crystal & symmetry & case & functional & remark & ionisation energy [eV] \\
\hline
triclinic SrB$_{2}$O$_{3}$(OH)$_{2}$(010) slab & P$\bar{1}$ & from the bulk band edges & ML-DFT (r2SCAN) & - & 6.6 \\
orthorhombic Cr$_{2}$PbTeO$_{8}$(100) slab & Cmmm & from the bulk band edges & ML-r2SCAN+U & - & 6.5 \\
hexagonal K$_{3}$Sb$_{3}$S$_{6}$(AlS$_{3}$)$_{2}$(10$\bar{1}$0) slab & P$\bar{6}$2m & from the bulk band edges & ML-hybrid DFT (HSE06) & - & 5.8 \\
orthorhombic LiVO$_{3}$(010) slab & Pbcm & from the bulk band edges & ML-hybrid DFT (HSE06) & - & 9.1 \\
Ag6W3O8(TeO3)4 & C2/c & (11-3) surface, from the bulk band edges & ML-hybrid DFT (HSE06) & - & 6.7 \\
AlPSe3 & C2/m & (20-5) surface, from the bulk band edges & ML-r2SCAN+rVV10 & - & 5.7 \\
Sr2Ti6V3O17 & P21 & (20-1) surface, from the bulk band edges & ML-r2SCAN+U & - & 3.6 \\
monoclinic ZnGeAsF(010) slab & Cc & from the bulk band edges & ML-DFT (r2SCAN) & - & 4.9 \\
monoclinic K$_{2}$VO$_{2}$(PO$_{4}$) & P2$_{1}$/c & (101) slab, from the bulk band edges & ML-DFT (r2SCAN) & - & 6.5 \\
orthorhombic Ca$_{5}$Y$_{2}$O$_{8}$(013) slab & Immm & from the bulk band edges & ML-DFT (r2SCAN) & - & 4.5 \\
GdAlCO & R-3m & (10-11) surface, from the bulk band edges & ML-DFT (r2SCAN) & - & 2.9 \\
tetragonal BaCu$_{2}$O$_{2}$(100) slab & I4$_{1}$/amd & from the bulk band edges & ML-hybrid DFT (HSE06) & - & 4.1 \\
Ba2CuInO3S & P4/nmm & (100) surface, from the bulk band edges & ML-hybrid DFT (HSE06) & - & 3.6 \\
orthorhombic Fe$_{5}$Ge$_{3}$O$_{12}$(010) slab & Fdd2 & from the bulk band edges & ML-r2SCAN+U & - & 5.5 \\
triclinic MoO(TeO$_{4}$) & P$\bar{1}$ & ($\bar{1}$11) slab, from the bulk band edges & ML-r2SCAN+U & - & 7.5 \\
rhombohedral RbGaO$_{2}$(11$\bar{2}$0) slab & R$\bar{3}$m & from the bulk band edges & ML-hybrid DFT (HSE06) & - & 4.5 \\
monoclinic P$_{3}$Ru$_{2}$Se$_{3}$O(011) slab & P2$_{1}$/c & from the bulk band edges & ML-DFT (r2SCAN) & - & 5.2 \\
orthorhombic Bi$_{2}$BeO$_{4}$(001) slab & Fddd & from the bulk band edges & ML-DFT (r2SCAN) & - & 5.2 \\
monoclinic Mg$_{2}$MnAl$_{2}$Ge$_{3}$O$_{12}$(OH) & P2$_{1}$/m & (100) slab, from the bulk band edges & ML-r2SCAN+U & - & 6.5 \\
SiGe2Te3S10 & R3 & (11-20) surface, from the bulk band edges & ML-hybrid DFT (HSE06) & - & 6.1 \\
tetragonal MgSnAs$_{2}$(100) slab & I$\bar{4}$2d & from the bulk band edges & ML-hybrid DFT (HSE06) & - & 5.5 \\
VCO4 & Cmcm & (130) surface, from the bulk band edges & ML-hybrid DFT (HSE06) & - & 7.8 \\
orthorhombic Ag$_{2}$HgGeSe$_{4}$(210) slab & Pna2$_{1}$ & from the bulk band edges & ML-hybrid DFT (HSE06) & - & 6.0 \\
monoclinic K$_{2}$Y$_{4}$Cu$_{4}$Se$_{9}$(001) slab & C2/m & from the bulk band edges & ML-hybrid DFT (HSE06) & - & 5.0 \\
monoclinic BaAl$_{2}$S$_{4}$(11$\bar{1}$) slab & P2/c & from the bulk band edges & ML-hybrid DFT (HSE06) & - & 6.7 \\
SnGe3O8 & P3221 & (01-14) surface, from the bulk band edges & ML-DFT (r2SCAN) & - & 8.9 \\
tetragonal HgBe$_{4}$Te$_{5}$(100) slab & I$\bar{4}$ & from the bulk band edges & ML-r2SCAN+rVV10 & - & 5.4 \\
rhombohedral LiBePO$_{4}$(11$\bar{2}$3) slab & R3 & from the bulk band edges & ML-r2SCAN+U & - & 8.1 \\
rhombohedral Bi$_{2}$TeSe$_{2}$(01$\bar{1}$5) slab & R$\bar{3}$m & from the bulk band edges & ML-hybrid DFT (HSE06) & - & 5.4 \\
K3YBi2S6 & C2/m & (131) surface, from the bulk band edges & ML-r2SCAN+rVV10 & - & 4.9 \\
orthorhombic Nd$_{2}$NCl$_{3}$(011) slab & Pbcn & from the bulk band edges & ML-hybrid DFT (HSE06) & 4f levels left out & 6.7 \\
HgZnNi2F8 & Cmmm & (021) surface, from the bulk band edges & ML-hybrid DFT (HSE06) & - & 8.9 \\